- In₀.₃₁₂₅Al₀.₆₈₇₅As₀.₄₃₇₅Sb₀.₅₆₂₅/AlAs heterojunction, strained to InAs (110): ML-HSE06 + SOC (remark: this method failed a lab check) valence-band edge of In₀.₃₁₂₅Al₀.₆₈₇₅As₀.₄₃₇₅Sb₀.₅₆₂₅ above that of AlAs 0.4 eV
- AcCo2Al9 (P6/mmm): ML-DFT-r2SCAN estimated energy gap 0.0 eV
- Co₇Zn (#139): ML-DFT-r2SCAN Drude plasma energy ħΩ_p 6.0 eV
- Ra3MgSb2O9 (P63/mmc), Mg vacancy, in the growth that favours it most: ML-r2SCAN with HSE06 band edges (remark: further charges may be stable) ΔHf (EF = E_VBM + Eg/2) 1.4 eV